Surrogate-model predictions

At the ML-estimated r2SCAN+rVV10 level, a cubic ZnSe$_2$ (110)/rhombohedral B$_6$As (10$\bar{1}$1) stack shows a work of separation of 2.2 J/m².
According to ML-estimated r2SCAN+rVV10, a cubic YPt$_3$ (111)/orthorhombic CdP$_2$ (110) stack (remark: this method failed a lab check: work of separation) has a work of separation of 1.9 J/m².
According to ML-estimated r2SCAN+rVV10, a D88 Ti$_5$Si$_3$ (10$\bar{1}$0)/orthorhombic Gd$_3$NbO$_7$ (010) stack (remark: this method failed a lab check: work of separation) has a work of separation of 1.6 J/m².
According to ML-estimated r2SCAN+rVV10, an orthorhombic Ru$_5$Si$_3$ (010)/trigonal CaZn$_2$P$_2$ (10$\bar{1}$1) stack (remark: this method failed a lab check: work of separation) has a work of separation of 1.9 J/m².
According to ML-estimated r2SCAN+rVV10, a hexagonal Tc (0001)/rhombohedral MgB$_9$N (10$\bar{1}$1) stack (remark: this method failed a lab check: work of separation) has a work of separation of 4 J/m².
At the ML-estimated r2SCAN+rVV10 level, a face-centered cubic Ni (100)/hexagonal Nb$_3$Se$_4$ (10$\bar{1}$0) stack shows a work of separation of 2.1 J/m².
According to ML-estimated r2SCAN+rVV10, an orthorhombic Pd$_7$Se$_4$ (010)/rosiaite-type PbSb$_2$O$_6$ (10$\bar{1}$1) stack (remark: this method failed a lab check: work of separation) has a work of separation of 1.1 J/m².
According to ML-estimated r2SCAN+rVV10, I4/mmm Ca4P2O(001) on P42/mnm MgF2(100) has a work of separation of 0.9 J/m².
According to ML-estimated r2SCAN+rVV10, Rh (111) in contact with LaInO$_3$ (100) (remark: this method failed a lab check: a work of adhesion's change between two substrates) has a work of separation of 1.9 J/m².
According to ML-estimated r2SCAN+rVV10, Pm-3m VTc(110) on Cmcm ScSi(001) has a work of separation of 3.6 J/m².
According to ML-estimated r2SCAN+rVV10, a tetragonal TaO$_2$ (100)/rhombohedral CaPtF$_6$ (11$\bar{2}$0) stack (remark: this method failed a lab check: work of separation) has a work of separation of 2.4 J/m².
According to ML-estimated r2SCAN+rVV10, a β-Co (110)/HfO$_2$ (010) (Pbca) stack (remark: this method failed a lab check: work of separation) has a work of separation of 1.8 J/m².
At the ML-estimated r2SCAN+rVV10 level, a CsCl-type ErMg (111)/cubic YMg (100) stack shows a work of separation of 2.2 J/m².
According to ML-estimated r2SCAN+rVV10, an orthorhombic MgSiN$_2$ (120)/orthorhombic InI (001) stack has a work of separation of 0.8 J/m².
According to ML-estimated r2SCAN+rVV10, P42/mnm MnO2(110) on P42/mnm TiO2(110) has a work of separation of 2.6 J/m².
At the ML-estimated r2SCAN+rVV10 level, an antifluorite Ir$_2$P (110)/face-centered cubic Ag (110) stack shows a work of separation of 2.7 J/m².
According to ML-estimated r2SCAN+rVV10, a cubic ThN (111)/rhombohedral Ca$_2$PI (10$\bar{1}$4) stack (remark: this method failed a lab check: work of separation) has a work of separation of 0.9 J/m².
According to ML-estimated r2SCAN+rVV10, a body-centered cubic Nb (100)/cubic VN (100) stack has a work of separation of 3.4 J/m².
At the ML-estimated r2SCAN+rVV10 level, P212121 BaSiO3(001) on P-3m1 Ag2BaS2(10-11) shows a work of separation of 0.5 J/m².
At the ML-estimated r2SCAN+rVV10 level, a cubic YP (100)/hexagonal V$_2$AlC (0001) stack shows a work of separation of 2.8 J/m².
According to ML-estimated r2SCAN+rVV10, a hexagonal Cr$_2$AlC (0001)/hexagonal Sr (10$\bar{1}$1) stack has a work of separation of 2.1 J/m².
According to ML-estimated r2SCAN+rVV10, a cubic TiPtGe (100)/cubic BaZrO$_3$ (100) stack has a work of separation of 1.5 J/m².
At the ML-estimated r2SCAN+rVV10 level, a t-ZrO$_2$ (101)/cubic ZnSe$_2$ (110) stack shows a work of separation of 0.7 J/m².
According to ML-estimated r2SCAN+rVV10, a hexagonal Hf (10$\bar{1}$1)/tetragonal TaO$_2$ (101) stack has a work of separation of 3 J/m².
At the ML-estimated r2SCAN+rVV10 level, a cubic ScPd$_3$ (111)/cubic BP (111)B stack (remark: this method failed a lab check: work of separation) shows a work of separation of 2.6 J/m².
According to ML-estimated r2SCAN+rVV10, an orthorhombic Cu$_3$Ge (100)/tetragonal SnO$_2$ (100) stack (remark: this method failed a lab check: work of separation) has a work of separation of 1 J/m².
At the ML-estimated r2SCAN+rVV10 level, a cubic LaMg (110)/cubic BaSe (100) stack (remark: this method failed a lab check: work of separation) shows a work of separation of 0.6 J/m².
At the ML-estimated r2SCAN+rVV10 level, a rhombohedral Y$_2$C (0001)/wurtzite-stannite Cu$_2$ZnSiS$_4$ (010) stack (remark: this method failed a lab check: work of separation) shows a work of separation of 1.6 J/m².
At the ML-estimated r2SCAN+rVV10 level, a full-Heusler Co$_2$FeAl (111)/hexagonal Pd$_2$Ge (10$\bar{1}$0) stack shows a work of separation of 3.8 J/m².
According to ML-estimated r2SCAN+rVV10, a tetragonal NiF$_2$ (100)/orthorhombic perovskite NaMgF$_3$ (001) stack has a work of separation of 1.4 J/m².
According to ML-estimated r2SCAN+rVV10, a hexagonal AuSn (0001)/orthorhombic MoP$_2$ (111) stack has a work of separation of 1.8 J/m².
At the ML-estimated r2SCAN+rVV10 level, a rhombohedral InGaZnO$_4$ (11$\bar{2}$0)/trigonal BaMg$_2$P$_2$ (0001) stack shows a work of separation of 1.9 J/m².